Surrogate-model predictions

At the ML-predicted HSE06 level, substitutional Cl on the N site and the Sn_B substitutional defect side by side in BN in F-43m shows a complex binding energy for total charge 0 of 2.42 eV. According to ML-HSE06, C at an interstitial site with interstitial Cl as its nearest neighbour in silicon has a binding energy of the 0 complex of 2.15 eV. According to ML-estimated HSE06, one S atom in place of a host O atom in the first coordination shell of Be on the Zr sublattice in monoclinic ZrO2 has a fixed-charge binding energy for Be_Zr(-2) + S_O(0) → Be_Zr–S_O(-2) of 1.46 eV. At the ML-HSE06 level, a complex of a F_i interstitial and a Fe_i interstitial in 4H-SiC in P63mc shows a E_B (neutral) of 3.09 eV. According to estimated HSE06, substitutional Te on the O site next to a single La atom replacing Al in θ-Al2O3 has a binding energy when E_F lies at the conduction band's bottom of 0.47 eV. At the ML-HSE06 level, Al on Ga's site next to Ge on Ga's site in cubic GaAs shows a binding energy (positive if they attract) (Al_Ga(0) + Ge_Ga(+1) → Al_Ga–Ge_Ga(+1)) of -0.02 eV. At the estimated HSE06 level, a complex of As in place of one Si atom and a Cr interstitial in alpha-quartz SiO2 in P3221 shows a binding energy, neutral complex from neutral partners of 2.95 eV. According to ML-estimated HSE06, one B atom in place of a host Ga atom immediately neighbouring the Li interstitial in beta-Ga2O3 in C2/m has a binding energy when E_F lies at the conduction band's bottom of 0.5 eV. At the ML-estimated HSE06 level, Sb occupying one Ce site and C occupying one O site side by side in ceria (CeO2) in Fm-3m shows a reaction energy gain for C_O(-2) + Sb_Ce(-1) → C_O–Sb_Ce(-3) of 0.38 eV. According to surrogate HSE06, an extra Mn atom between lattice sites next to a single N interstitial in monoclinic HfO2 has an energy lowering upon pairing, Mn_i(+4) + N_i(+2) → Mn_i–N_i(+6) of -1.36 eV. According to ML-HSE06, As on the O sublattice directly beside substitutional Ge on the In site in bixbyite In2O3 in Ia-3 has a binding energy, neutral complex from neutral partners of 1.78 eV. According to ML-HSE06, one Be atom in an interstitial position with one Sc atom in place of a host Zr atom as its nearest neighbour in Hf0.5Zr0.5O2 in hafnia's polar orthorhombic form, with Hf and Zr in alternate (001) planes has a binding energy associated with Sc_Zr(-1) + Be_i(+2) → Sc_Zr–Be_i(+1) of 0.69 eV.